Predictions of a model fitted to DFT for possibly hypothetical materials (not simulated directly).

With ML-r2SCAN, we obtain for RhW7S16 (Amm2, No. 38) an estimated band gap of 0.00 eV.